Machine-learning estimates (not first-principles results):

ML-r²SCAN gives NaTl₅Pb₅ [Cm, No. 8] a B_0 of 31 GPa.
ML-r2SCAN+U predicts that KLiCoS₃ [Cmcm, No. 63] has a CBM effective mass of 1.1 m0.
ML-r2SCAN with HSE06's shift gives amorphous Si46Ca29La25 oxide (remark: a learned potential made the glass; this method failed a lab check) a predicted E_g (Tauc) of 6.3 eV.
ML-r2SCAN+rVV10 with HSE06 band edges gives a film of Sb(0001) on TlSbTe₂(011̄2), lattice match 2 (remark: this method failed a lab check) an electron injection barrier of -0.2 eV.
ML-r2SCAN+rVV10 gives Fm-3m NaI(100) on F-43m BeS(110) (remark: this method failed a lab check) an interfacial work of separation of 0.2 J m⁻².
ML-r²SCAN predicts that ZnScAsSe [R3m, No. 160] has an optical dielectric constant calculated with r2SCAN of 10.
ML-r2SCAN+rVV10 gives amorphous Ca63Ga21Ni16 oxide (remark: a learned potential made the glass) a mass density of 3.8 g cm⁻³.
ML-r²SCAN predicts that Na₄VN₃ [Ibca, No. 73] has a ΔH_f of -0.6 eV/atom.
ML-r2SCAN+D3 predicts that amorphous As63Ga10Ge18Se9 (remark: a learned potential made the glass) has a per-atom formation energy of -0.1 eV/atom.
ML-r2SCAN+rVV10 predicts that C₁₂H₉ClBr₂S [P1̄, No. 2] has a predicted energy band gap of 2.9 eV.
ML-r2SCAN+rVV10 gives Im-3m W(110) on R-3c Ga2O3(01-12) (remark: this method failed a lab check) an interfacial work of separation of 2.7 J m⁻².
ML-DD-RSH-CAM gives a substitutional gallium impurity at the arsenic site in Sr₃Mg₂Cu₂As₄ [P3̄m1, No. 164] (remark: further charges may be stable) an acceptor ionization energy (-/0) of 0.2 eV.